Task: estimate the ML-HSE06 result for FePSr (P21/c).
Answer: electronic dielectric constant 13